Properties predicted by machine learning for real and hypothetical materials:

Crystal; Symmetry; Functional; Result
Ac2HfTeSN2; P2_1/m; ML-r²SCAN shifted to the HSE06 gap; refractive index at 589 nm for light polarized along c 2.9
TlPu2SbCl6; R-3; ML-r²SCAN+rVV10 shifted to the HSE06 gap; direct contribution to the absorption coefficient at 589 nm 0 per μm